Surrogate-model predictions

| crystal | functional | work of separation [J/m²] |
|---|---|---|
| I4/mmm In(101) on Im-3m Ra(100) | ML-predicted r2SCAN+rVV10 | 1.43 |
| rhombohedral BaSnF6(01-12) deposited on SiO2(001) (P41212) | ML-predicted r2SCAN+rVV10 | 1.94 |